Values estimated by a neural network (not calculations).

[ML-r2SCAN] AgGa5S8 (F-43m, cubic): electronic permittivity by r2SCAN = 7.69
[ML-RPBE] MgTi2N3(121) surface (Immm, orthorhombic): adsorption energy of N by RPBE = 1.35 eV